compound & space group & case & functional & remark & result \\
\hline
tetragonal SmGa2Al2 & I4/mmm, #139 & - & ML-DFT-r2SCAN & - & imaginary part of the interband dielectric function at 1.5 eV 29.0 \\
Ge4Rh3Ag & I4/mmm & - & ML-DFT-r2SCAN & - & imaginary part of the interband dielectric function at 1.5 eV 25.6 \\
rhombohedral Pd3PtS8 & R-3m, #166 & at 300 K & ML-r2SCAN+rVV10 & - & median mean free path of heat-carrying phonons 187 nm \\
tetragonal SrY2 & I4/mmm, #139 & - & ML-DFT-r2SCAN & - & bulk modulus 25 GPa \\
tetragonal Be8GeSi2As2Se7 & P-4m2, #115 & - & ML-r2SCAN+rVV10 & - & Debye-averaged speed of sound 4.14 km/s \\
monoclinic GeIBr & C2/m, #12 & - & ML-r2SCAN+rVV10 shifted to the HSE06 gap & - & direct-transition absorption onset at α = 1 × 10⁴ cm⁻¹ 2.72 eV \\
cubic Pb2Dy2O7 & Fd-3m, #227 & - & ML-DFT-r2SCAN & 4f moments left out & magnetic moment per atom 0.000 μB/atom \\
monoclinic Y4CI5 & C2/m, #12 & - & ML-r2SCAN+rVV10 & - & minimum Drude plasma frequency over polarization directions 0.74 eV \\